Tl(0001) on ZrSiO4(100) (zircon structure) | ML-r2SCAN+rVV10 with HSE06 band edges | electron barrier 1.52 eV